In place of calculations or measurements, all entries below give a machine-learned model's estimate of what the named method would yield. Some random noise has been added.

With exchange and correlation described by ML-predicted r2SCAN meta-GGA, the interface segregation energy (referenced to the dopant inside the semiconductor, negative if the best interface site attracts it) for one vanadium atom in an interstitial position at the interface of Ru on SiGe(001) (remark: an idealized interface) is about -2.7 eV.
If you need the interfacial work of separation for Mo(110) on ZrN(110) with 0.42 ML of B trapped beneath the film (remark: not checked against measurements), ML-predicted r2SCAN meta-GGA gives about 3.8 J/m2.
ML-predicted r2SCAN+rVV10 work of adhesion (energy per area to part the interface into relaxed surfaces, leaving the impurity where the energy is lower) for the Ag(111)-on-N-terminated Ta2N(11-21) interface carrying 3.9 atoms of O per square nanometre (remark: this method has passed no lab check, and failed one on pairs that react): 1.05 J/m2.
For Hᵢ-Sr_Zn in B4 ZnO, the binding energy (neutral pair from neutral constituents, positive = bound) at the ML-predicted HSE06 hybrid DFT level of theory is about 0.99 eV.
For MgF2(110) covered first with an amount of N equivalent to 1/3 ML and then with Cu(001) (remark: not checked against measurements), the relaxed separation work (lower of the values for leaving the impurity on the film or on the substrate) at the ML-predicted r2SCAN meta-GGA level of theory is 0.0 J/m2.
The ML-predicted HSE06 hybrid DFT prediction for the interstitial trapping energy (energy before capture minus energy after, neutral charge states throughout) of an extra Co atom between lattice sites added to a single P4V defect in Ge (germanium) is 3.8 eV.
Property: complex binding energy for neutral defects (> 0 is attractive); system: S on O's site next to interstitial Ti in monoclinic HfO2 (P21/c); ML-predicted HSE06 hybrid DFT value: 0.51 eV.
The ML-predicted r2SCAN+rVV10 prediction for the relaxed film-substrate work of separation of Ba(110) on Ni2Si(210) with 12.9 atoms/nm² of S between them (remark: this method has passed no lab check, and failed one on pairs that react) is 0.4 J/m2.
What does ML-predicted HSE06 hybrid DFT give for the stepwise interstitial binding energy of a single N interstitial bound to the vacancy-dopant cluster Al2V in Ge (remark: all defects neutral)? about 4.9 eV.
ML-predicted r2SCAN meta-GGA segregation energy (negative when the best interface site is more stable than a site inside the semiconductor) for the P_Si substitutional defect at the junction of Zr3Cu4Si2 and Si(110) (remark: an idealized interface): about -1.3 eV.
In ML-predicted r2SCAN+rVV10, the separation energy per unit area (after relaxation, impurity kept on the side that minimizes the energy) associated with Mo(110) on Co-terminated CoSi(111) with a sheet density of 5.0e14 O atoms per cm² where the two meet (remark: this method has passed no lab check, and failed one on pairs that react) is about 2.5 J/m2.
We consider a vacancy with three Bi on neighbouring lattice sites in germanium after capturing one vanadium atom in an interstitial position, for which the ML-predicted HSE06 hybrid DFT interstitial detachment energy (cost of moving the added interstitial far from the cluster, all species neutral) is about 1.2 eV.
ML-predicted HSE06 hybrid DFT puts the E_bind (neutral defects, positive if bound) for a defect pair of a Si atom occupying a N lattice site and Mo at an interstitial site in 2H-AlN at 6.23 eV.
